| Compound | Symmetry | Theory | Vibrational Helmholtz energy A_vib at 298 K [meV atom⁻¹] |
|---|---|---|---|
| silicon ditelluride | I-42d | ML-r2SCAN+rVV10 | -38 |
| O5SZn2 | C2/m | ML-DFT (r2SCAN) | 51 |